| Compound | Symmetry | System | Functional | Remark | Result |
|---|---|---|---|---|---|
| amorphous Ti51La28Ta18Nb3 oxide | - | - | ML-r2SCAN+rVV10 | a learned potential made the glass | per-atom formation energy -3.43 eV/atom |
| glassy Al–Ti–O (30.3 at.% Al, 8.1 at.% Ti and 61.6 at.% O) | - | - | ML-HSE06 hybrid DFT | a learned potential made the glass | estimated E_g (with band tails) 4.45 eV |
| HfMg3ZrRh | R-3m | - | ML-r2SCAN meta-GGA | - | intraband plasma frequency 3.23 eV |
| PtTe2/single-layer WS2 | - | - | ML-r2SCAN+rVV10 | - | unrelaxed work of separation W_sep 0.27 J/m^2 |
| InAs | F-43m | O(As), in the growth regime where the defect forms most readily | ML-r2SCAN with HSE06 band edges | further charges may be stable | defect formation energy E^f for a mid-gap Fermi level 1.38 eV |
| IrAs2(11-3) slab | P2_1/c | from the bulk band edges | ML-HSE06 hybrid DFT | - | valence band maximum below the vacuum level 5.45 eV |
| LaPd2Sb2(103) slab | I4/mmm | - | ML-r2SCAN meta-GGA | - | adsorption energy E_ads of H at the r2SCAN level 0.21 eV |
| YHfTaB6 | P-6m2 | - | ML-r2SCAN meta-GGA | - | estimated VBM–CBM gap 0.00 eV |